These calculated values have been blurred a little, so none is exact.

Q: What is the approximate r2SCAN (VASP, on a learned potential's structure, coarse mesh) ΔE_seg per defect for the Σ13(320) Rh grain boundary co-doped with S in interstitial position 1, Si on the open Rh site and P on the tight Rh site? A: -1.09 eV.
For a system consisting of a Σ11(113) grain boundary in Rh with H in hole 1 and H in hole 2, the approximate r2SCAN ΔE_seg per defect is 0.04 eV.
Checked the approximate r2SCAN (Ansatz, relaxing) ΔE_seg per defect for a Σ19(331) boundary in iridium with silicon occupying interstitial position 1 and got about -1.26 eV.
The predicted ΔE_seg per defect for the Σ7(123) grain boundary of Mo with one S atom added in cavity no. 1, using approximate r2SCAN, is about -2.37 eV.
Here the ΔE_seg per defect for the Σ13(134) boundary of Rh with O occupying interstitial position 2 is given by approximate r2SCAN (Ansatz, on a learned potential's structure, mesh ang: 32) as -1.1 eV.
With the approximate r2SCAN functional, the ΔE_seg per defect for a Σ13(320) grain boundary in Mo with its roomy atom taken out and its tight atom taken out works out to about -2.88 eV.
The table lists the approximate LDA (VASP, on a learned potential's structure) ΔE_seg per defect for a (20-23) grain boundary in Ru with O in hole 1 and O in hole 3 and O for its roomy atom as -1.99 eV.
